# Surrogate-model predictions for known or invented materials

| formula | method | interface energy [J/m²] |
|---|---|---|
| TaNi3 on a gallium arsenide (100) substrate | ML-r2SCAN meta-GGA | 1.14 |
| Hf5Si3 on a beryllium telluride (110) substrate | ML-r2SCAN meta-GGA | 0.89 |